Values estimated by a neural network for real and hypothetical materials (not first-principles results):

1. Mg₂CON₂ in C2/c: ML-r2SCAN meta-GGA average lattice thermal conductivity κL at 300 K without isotope scattering (Boltzmann transport equation, r2SCAN) 14.6 W/m·K
2. Be₂Ga₅P₅S₂ in R3m: ML-HSE06 with spin-orbit coupling where it matters, averaged at 300 K, over all directions HSE06 mean hole effective mass mh* 0.46 mₑ
3. Pd in Fm3̄m, dilute Ge solute: ML-r2SCAN meta-GGA solution energy relative to the elemental solute -1.45 eV
4. P2/c ScNbO4(11-1) on Cmmm Ta5B6(010): ML-r²SCAN+rVV10 (remark: this method failed a lab check) work of separation 2.27 J m⁻²
5. NiAl on ZnTe(110): ML-r2SCAN meta-GGA interface energy E_int 1.39 J m⁻²
6. melt-quenched amorphous In₁₇.₆Ga₁₁.₃Sn₇.₄Zn₂.₇O₆₀.₉: ML-r²SCAN+rVV10 (remark: a learned potential made the glass) per-atom formation energy -1.83 eV per atom
7. MoSi-terminated Mo₅Si₃(110)/Y(0001) interface: ML-r²SCAN+rVV10 (remark: this method failed a lab check) work of separation 3.42 J m⁻²
8. NaPd₂H₂ in I4/mmm: ML-r2SCAN meta-GGA predicted VBM–CBM gap 0.00 eV